Estimated by a model fitted to DFT

With surrogate r²SCAN+rVV10, we obtain for a MgBe$_{2}$N$_{2}$(0001) [P$\bar{3}$m1]/La$_{2}$O$_{3}$(0001) [P$\bar{3}$m1] junction a work of separation of 0.94 J/m².
Calculations on an YAg(111) [Pm$\bar{3}$m]/Ru(10$\bar{1}$1) [P6$_{3}$/mmc] junction with surrogate r²SCAN+rVV10 yield a work of separation of 3.34 J/m².